This document contains no calculations or measurements, only machine-learned estimates of what each named method would give. Some random noise has been added.

The segregation energy (dopant energy at the best interface site minus that inside the semiconductor) that ML-r2SCAN assigns to a substitutional C atom located at the Si(001)/Lu boundary (remark: an idealized interface) is about -1.3 eV.
Going by ML-HSE06, the neutral-pair binding energy for La at a site normally held by Y paired with one Co atom in an interstitial position at nearest-neighbour distance in bixbyite Y2O3 should be 0.69 eV.
The incremental interstitial binding energy that ML-HSE06 assigns to an interstitial Ru atom bound to a vacancy decorated with one S on adjacent substitutional sites in Si (Fd-3m) (remark: all defects neutral) is about 3.4 eV.
If ML-HSE06 is used for a pair of adjacent defects in silicon comprising substitutional Sc and a single H interstitial, the resulting binding energy (cost of moving the two defects far apart, all species neutral) is 2.1 eV.
Here the pair dissociation energy (energy needed to split the neutral pair into isolated neutral defects) for a complex of the Te-on-F substitution and S substituting for F at nearest-neighbour separation in CaF2 (Fm-3m) is given by ML-HSE06 as about 2.4 eV.
This section concerns interstitial Hf adjacent to a substitutional Ga atom in Ge (Fd-3m), whose binding energy (cost of moving the two defects far apart, all species neutral) in ML-HSE06 is 1.3 eV.
For reference, the ML-r2SCAN interface segregation energy (referenced to the dopant inside the semiconductor, negative if the best interface site attracts it) for a substitutional Se atom sitting between the TaC film and the Si(001) surface (remark: an idealized interface) is -2.3 eV.
Method: ML-HSE06; property: neutral-pair binding energy (positive when the pair is more stable than its separate neutral parts); structure: Pd at an interstitial site immediately neighbouring one Na atom in place of a host Zn atom in ZnS (F-43m); value: 3.1 eV.
For Sn(100) on Mo2N(100) (anti-anatase structure) with Cl at 7.0 atoms per nm² where the two meet (remark: not checked against measurements), the work of separation (relaxed, with the impurity staying on whichever surface gives the lower energy) expected from ML-r2SCAN is 0.1 J/m².
